Compound  Symmetry  Method  Reflectance (λ = 550 nm) [%]
Ba2Pt2Y  P4/mbm  ML-r2SCAN  42